Machine-learning estimates, not calculations

Compound & Space group & System & Method & Remark & Result \\
\hline
wurtzite GaN & P63mc & Si on N's site next to interstitial Cu & ML-estimated HSE06 & shallow levels aren't counted & (3+/2+) triple donor level below the conduction band 2.91 eV \\
diamond cubic Si & Fd-3m & C on Si's site next to interstitial vanadium (V, which isn't a vacancy) & ML-predicted HSE06 & shallow levels aren't counted & (2+/+) double donor level below the conduction band 0.82 eV \\
monoclinic O2Zr & P2_1/c, no. 14 & nitrogen interstitial adjacent to an oxygen self-interstitial & surrogate HSE06 & shallow levels aren't counted & (0/−) acceptor level below the conduction band 2.76 eV \\
wurtzite AlN & - & gallium replacing aluminum adjacent to selenium replacing nitrogen & ML-predicted HSE06 & shallow levels aren't counted & (3+/+) transition level below the conduction band 5.52 eV \\
alpha-Al2O3 & R-3c, no. 167 & carbon replacing oxygen adjacent to the iron interstitial & ML-predicted HSE06 & shallow levels aren't counted & (−/2−) double acceptor level below the conduction band 1.88 eV \\
zinc-blende InP & F-43m, no. 216 & oxygen replacing phosphorus adjacent to zirconium replacing indium & estimated HSE06 & shallow levels aren't counted & (2+/+) double donor level below the conduction band 0.57 eV \\
Cu2O & Pn-3m, no. 224 & hafnium replacing copper adjacent to silicon replacing copper & ML-predicted HSE06 & shallow levels aren't counted & donor ionization energy (+/0) 0.88 eV \\
ferroelectric orthorhombic HfO2 & - & phosphorus replacing hafnium adjacent to a vacancy on the hafnium sublattice & surrogate HSE06 & shallow levels aren't counted & (3−/5−) transition level below the conduction band 1.1 eV \\
cubic diamond (C) & - & substitutional chlorine adjacent to substitutional nitrogen & ML-predicted HSE06 & shallow levels aren't counted & (−/2−) double acceptor level below the conduction band 0.23 eV \\
4H-SiC & P63mc & C on Si's site next to Cu on Si's site & surrogate HSE06 & shallow levels aren't counted & donor ionization energy (+/0) 3.11 eV \\
ordered Hf0.5Zr0.5O2 & Pc, no. 7 & tantalum replacing hafnium adjacent to tungsten replacing zirconium, compositionally ordered alloy & estimated HSE06 & shallow levels aren't counted & (0/−) acceptor level below the conduction band 0.93 eV \\
GaInO4Zn & P2/m, no. 10 & silver replacing zinc adjacent to phosphorus replacing gallium, compositionally ordered alloy & ML-estimated HSE06 & shallow levels aren't counted & (2+/+) double donor level below the conduction band 2.6 eV \\